Task: estimate the ML-DFT-r2SCAN result for LaGaSe2 (lanthanum gallium selenide) in I-42d, No. 122 (at 300 K).
Answer: κph 1.05 W/m·K

Q: What does ML-r2SCAN+U give for Ra3Fe2O6 (radium iron oxide) in I4/mmm, No. 139 (at 300 K)?
A: The κph is 4.4 W/m·K.